Estimated by a model fitted to DFT

{"formula": "ZnO", "sg": "P63mc", "case": "interstitial He atoms in charge state +2, wurtzite", "xc": "surrogate r2SCAN", "activation energy for migration [eV]": 1.1}
{"formula": "bixbyite In2O3", "case": "interstitially diffusing W carrying total charge +2", "xc": "surrogate HSE06", "hopping barrier for long-range diffusion [eV]": 1.92}
{"formula": "Cu2O", "sg": "Pn-3m", "case": "migration of interstitial calcium, cuprite, charge +2", "xc": "surrogate r2SCAN", "migration barrier [eV]": 0.55}
{"formula": "CaF2", "sg": "Fm-3m", "case": "mobile interstitial Au with charge +2, fluorite-type", "xc": "ML-HSE06", "diffusion barrier [eV]": 1.95}
{"formula": "GeO2", "case": "mobile interstitial Mn in charge state 0, α-quartz", "xc": "surrogate HSE06", "diffusion barrier [eV]": 0.35}
{"formula": "4H-SiC", "case": "Ni(i) [+1]", "xc": "ML-estimated r2SCAN", "activation energy for migration [eV]": 1.73}
{"formula": "Si3N4", "sg": "P63/m", "case": "migration of interstitial Ge, β-phase, charge -2", "xc": "ML-r2SCAN", "migration barrier [eV]": 0.38}
{"formula": "Ga2O3", "sg": "C2/m", "case": "diffusing Au interstitials in the +3 charge state, β-phase", "xc": "surrogate r2SCAN", "long-range migration barrier [eV]": 1.21}